- YNiGe₃ (space group I4mm): ML-r2SCAN meta-GGA bulk modulus B0 104 GPa